According to ML-r2SCAN, a (010)-oriented surface of CaLi2GeO4 (Pmn2_1, orthorhombic) has an ionization potential of 6.21 eV.
At the ML-r2SCAN level, the (010) surface of Sr(OH)Br (Pnma) shows an ionization potential of 6.43 eV.
At the ML-r2SCAN+rVV10 level, a (0001)-oriented surface of Sn2SrTe3 (P-3m1, trigonal) shows an ionization potential of 4.56 eV.
According to ML-r2SCAN, a (102)-oriented surface of Ti2ScZn2AsO10 (Pbcm, orthorhombic) has an ionization potential of 6.88 eV.
At the ML-r2SCAN level, a (001)-oriented surface of Li2MgP2Nb2O8 (P2/m, monoclinic) shows an ionization potential of 3.94 eV.
At the ML-r2SCAN+U level, a (11-26)-oriented surface of Al3TeO6 (R-3, rhombohedral) shows an ionization potential of 5.10 eV.
At the ML-r2SCAN+rVV10 level, a (001)-oriented surface of Be2SiSn2Se7S (I-4m2, tetragonal) shows an ionization potential of 5.77 eV.
At the ML-r2SCAN level, the (10-14) surface of Hf3ZrO8 (R-3m) shows an ionization potential of 6.80 eV.